At the ML-HSE06 level, monoclinic C10H12ClNO3(001) surface (P21) (from the bulk band edges) shows an IP of 6.45 eV. At the ML-r2SCAN+rVV10 level, glassy Ge28.9W2.3Ba2O66.8 (remark: a learned potential made the glass) shows a density (d) of 4.10 g/cm3. At the ML-PBEsol level, Ni2Sb (P4/nmm) shows an electron-phonon resistivity at 300 K of 15.5 μΩ·cm. According to an ML model of a dielectric-dependent hybrid+SOC, LaScO3/CaHf0.5Ti0.5O3 on a (001) KTaO3 substrate (remark: this method failed a lab check) has a valence-band offset (LaScO3 minus CaHf0.5Ti0.5O3) of 0.24 eV.